# Properties predicted by machine learning for real and hypothetical materials

When WSi2(110) covered by Rh(001) is calculated with ML-r²SCAN+rVV10 (remark: this method failed a lab check), the W_sep is 5.40 J/m^2.
We ran ML-r²SCAN+rVV10 on Y2SiO5(−111) covered by NiAl(110) (remark: this method failed a lab check) and found that its W_sep is 1.15 J/m^2.
When TiSi(210) covered by CuPd(110) is calculated with ML-r²SCAN+rVV10 (remark: this method failed a lab check), the W_sep is 3.58 J/m^2.
When LaInO3(010) covered by Ba(110) is calculated with ML-r²SCAN+rVV10 (remark: this method failed a lab check), the W_sep is 2.72 J/m^2.